Estimates for ideal, clean interfaces

According to ML-predicted r2SCAN+rVV10, tetragonal PrSF(001) on top of hexagonal WSe2(0001) has a work of interfacial separation of 0.3 J/m².

At the ML-predicted r2SCAN+rVV10 level, tetragonal V3B2(100) on top of cubic TaN(100) shows a work of interfacial separation of 4.93 J/m².